Machine-learning estimates, not calculations

ML-predicted r²SCAN+rVV10 run on P3112 V6C5(0001) on P63/mmc Pm(0001) finished: ideal work of separation = 3.95 J m⁻²
ML-predicted r²SCAN+rVV10 run on cubic Xe(111)/trigonal Ho₂O₂Se(0001) finished: ideal work of separation = 0.15 J m⁻²